Estimates from a network trained on simulations for possibly hypothetical materials.

RaB4O7 (Pnma), (100) surface, from the bulk band edges by ML-r2SCAN meta-GGA -> valence band maximum below the vacuum level 5.81 eV
monolayer α-In2Se3 (tetrahedral In down) in contact with NbSe2 by ML-r2SCAN+rVV10 with HSE06 band edges (remark: this method failed a lab check) -> ΦBn 1.34 eV
Ga8SnGe3Te16 (#51) by ML-r2SCAN+rVV10 -> electron effective mass m* 0.33 m0
monolayer arsenene in contact with Ru(0001) by ML-r2SCAN+rVV10 -> unrelaxed interfacial cleavage energy 2.04 J/m2
La4Tm6Si2Ge3O25 (P21/m) by ML-r2SCAN meta-GGA -> static dielectric constant 15.0
Ni3B on top of ZnTe(001) by ML-r2SCAN meta-GGA -> specific interfacial energy 1.37 J/m2
ordered Mg0.25Zn0.75S(102) (#121) by ML-r2SCAN+rVV10 -> valence band maximum below the vacuum level 6.45 eV
PdTe2 on InGaP2(001) by ML-r2SCAN with HSE06 band edges (remark: this method failed a lab check) -> ΦBn 0.99 eV
In3PdPt5(100) (#55) by ML-r2SCAN meta-GGA -> E_vac − EF 4.64 eV
interface between AgMg(110) and Ta2Si(101) by ML-r2SCAN+rVV10 (remark: this method failed a lab check) -> work of separation 2.61 J/m2
Sn (Fd-3m), dilute Sb solute by ML-r2SCAN meta-GGA -> solution enthalpy referenced to the pure solute element 0.15 eV
ScF3 (Pnma) by ML-r2SCAN, quasi-harmonic to first order -> r2SCAN-calculated average linear thermal expansivity at T = 300 K 13.5 ppm/°C
CuGa3O6 (R3) by ML-r2SCAN meta-GGA -> static dielectric constant 17.2
I-42d MgSiAs2(110) on P63/mmc MoSe2(0001) by ML-r2SCAN+rVV10 with HSE06 band edges -> valence band offset Ev(film) − Ev(substrate) -0.07 eV
Y3Rh2PdIn3(11-21) (#189) by ML-r2SCAN meta-GGA -> E_vac − EF 3.79 eV
β-Al0.75In0.25GaO3/β-Al1.5In0.5O3 on β-Al1.25Ga0.75O3(001) by an ML model of a dielectric-dependent hybrid with spin–orbit coupling (remark: this method failed a lab check) -> valence band offset Ev(first layer) − Ev(second layer) 0.19 eV
CaFe2O4-type BaGd2O4 by ML-HSE06 hybrid DFT -> electronic part of the relative permittivity (εel) 3.93
non-crystalline Sn33Sb22Te3Se42 by ML-r2SCAN meta-GGA (remark: a learned potential made the glass) -> low-frequency dielectric constant 37.7
CuZn2GaTe4 (I-42m), V on Zn's site, in the growth that favours it most by ML-r2SCAN with HSE06 band edges (remark: further charges may be stable) -> formation energy (EF = Eg/2) 1.22 eV
Rb2Bi4Se7 (P21/m) by ML-HSE06 hybrid DFT -> estimated energy band gap 1.42 eV
P-3m1 HfS2(0001)/Pnna GeAsSe(001) stack by ML-r2SCAN+rVV10 with HSE06 band edges -> valence band offset Ev(film) − Ev(substrate) -0.70 eV
Tm3Ti6Al2N10(130) (#8) by ML-r2SCAN+rVV10 -> surface formation energy 1.77 J/m2
Zr3Cr2Ga9N6 (#8) by ML-r2SCAN meta-GGA -> ΔEf -0.73 eV atom⁻¹
ordered In0.125Ga0.875As(100) (#216) by ML-r2SCAN+rVV10 -> valence band maximum below the vacuum level 5.04 eV